# ML estimates for real and hypothetical materials (not simulated directly)

ordered HfSe$_{1.5}$S$_{0.5}$ [P$\bar{3}$m1] | ML-DFT-HSE06 | predicted electronic band gap: 1.16 eV